Surrogate-model predictions for possibly hypothetical materials (not first-principles results)

Y2Si in I4/mmm / ML-DFT-r2SCAN / lowest plasmon frequency: 13.7 eV
Fe2PtAu3Zn4 in P-4m2 / ML-DFT-r2SCAN / lowest plasmon frequency: 12.7 eV
Ca3TiC2Bi2 in P3m1 / ML-DFT-r2SCAN / lowest plasmon frequency: 12.4 eV
InSb2 in Pnma / ML-r²SCAN+rVV10 / lowest plasmon frequency: 13.8 eV
Hf3Zr5Ru2CN2 in Cm / ML-DFT-r2SCAN / lowest plasmon frequency: 16.1 eV
SrMgAu4Zn2 in R-3m / ML-DFT-r2SCAN / lowest plasmon frequency: 9.6 eV
Li6IrAs2 in P-42c / ML-DFT-r2SCAN / lowest plasmon frequency: 11.1 eV
La3Sc5Ta8Rh36C8 in Pmmm / ML-DFT-r2SCAN / lowest plasmon frequency: 12.0 eV